Neural-network predictions for real and hypothetical materials

Formula & Space group & System & Method & Migration barrier [eV] \\
\hline
CaB4Se7 & Pmn21, orthorhombic & Ca diffusion via vacancies, ion charge: 2, path: the easiest & ML-HSE06 on a learned potential's paths & 1.15 \\
RuGe & Pm-3m & Ge migration by the interstitial mechanism, path: the easiest & ML-r2SCAN on a learned potential's paths & 0.64 \\
Ba2Ga2O5 & Ima2, orthorhombic & Ba diffusion via vacancies, ion charge: 2, path: the easiest & ML-HSE06 on a learned potential's paths & 1.64 \\
CaAg2HfF8 & Pmmm, orthorhombic & migration of the F interstitial, ion charge: 2, path: the easiest & ML-HSE06 on a learned potential's paths & 0.31 \\
LaInW2O8 & I-4, tetragonal & migration of the W interstitial, ion charge: 3, path: the easiest & ML-HSE06 on a learned potential's paths & 1.43 \\
RbLuNiO3 & Cmcm, orthorhombic & Rb diffusion via vacancies, ion charge: 2, path: the easiest & ML-r2SCAN+U on a learned potential's paths & 0.77 \\
Ca3Hf9ZrZn3O26 & C2/c, monoclinic & Hf diffusion via vacancies, ion charge: 4, path: the easiest & ML-r2SCAN on a learned potential's paths & 2.55 \\
AlN & F-43m, cubic & Al diffusion via vacancies, ion charge: 3, path: the easiest & ML-r2SCAN on a learned potential's paths & 2.34 \\
AcTa3C4 & I4/mmm, tetragonal & C diffusion via vacancies, path: the easiest & ML-r2SCAN on a learned potential's paths & 2.70 \\
Ba3NbSi14Ge2N25 & P-43m, cubic & Nb diffusion via vacancies, ion charge: 3, path: the easiest & ML-r2SCAN on a learned potential's paths & 4.04 \\
BaLaAuTe3 & Cmcm, orthorhombic & Au diffusion via vacancies, ion charge: 1, path: the easiest & ML-r2SCAN+rVV10 on a learned potential's paths & 1.23 \\
In2S3 & Pm-3m, cubic & migration of the In interstitial, ion charge: 1, path: the easiest & ML-HSE06 on a learned potential's paths & 0.80 \\
Rb2TeF4 & P4/mmm, tetragonal & F diffusion via vacancies, ion charge: -1, path: the easiest & ML-r2SCAN+rVV10 on a learned potential's paths & 0.22 \\
BeTe & F-43m, cubic & Te diffusion via vacancies, ion charge: -2, path: the easiest & ML-r2SCAN on a learned potential's paths & 2.40 \\
NaHf4B3C8 & P4mm, tetragonal & Hf diffusion via vacancies, path: the easiest & ML-r2SCAN on a learned potential's paths & 2.99 \\
Ra7HoLu14InO31 & Pmm2 & O migration by the vacancy mechanism, charge: -2, path: the easiest & ML-r2SCAN on a learned potential's paths & 0.91 \\
EuLuMg2NiO6 & P-1, triclinic & O diffusion via vacancies, ion charge: -2, path: the easiest & ML-HSE06 on a learned potential's paths & 0.77 \\
Zr2Au3GaGe4 & P-4m2, tetragonal & Zr diffusion via vacancies, path: the easiest & ML-r2SCAN on a learned potential's paths & 2.13 \\
C4H6N2O3 & P212121, orthorhombic & C diffusion via vacancies, ion charge: 2, path: the easiest & ML-r2SCAN on a learned potential's paths & 1.00 \\
Ca3Ti2O7 & I4/mmm & O migration by the vacancy mechanism, charge: -2, path: the easiest & ML-r2SCAN on a learned potential's paths & 0.65 \\
LiAlTe2 & I-42d, tetragonal & migration of the Te interstitial, path: the easiest & ML-HSE06 on a learned potential's paths & 0.24 \\
orthorhombic SrZrO3 & Pnma, orthorhombic & Sr diffusion via vacancies, ion charge: 2, path: the easiest & ML-HSE06 on a learned potential's paths & 3.26 \\
Hf4Zr8Mo6N11 & Cm, monoclinic & N diffusion via vacancies, path: the easiest & ML-r2SCAN on a learned potential's paths & 2.94 \\
Bi2FeScO6 & P21, monoclinic & Bi diffusion via vacancies, ion charge: 1, path: the easiest & ML-HSE06 on a learned potential's paths & 2.39 \\